Rough figures, taken from calculations and perturbed at random

Crystal; Space group; Case; Theory; Remark; Transition level above valence band (-2/-3) [eV]
HfO2; Pca21; N on O's site next to Si on Hf's site; approximate HSE06; "some electrons of N_O–Si_Hf(-2) may be the host's own; some electrons of N_O–Si_Hf(-3) may be the host's own"; 5.47